# Learned estimates of DFT results for real and hypothetical materials

| Crystal | Symmetry | Theory | Result |
|---|---|---|---|
| KBa3(CN2)(N3)F4 | P-42m, #111 | ML-r2SCAN+rVV10 | ΔEf -2.15 eV/atom |
| B solute in hcp Co at 500 K | - | ML-r2SCAN meta-GGA | GB segregation free energy -1.32 eV |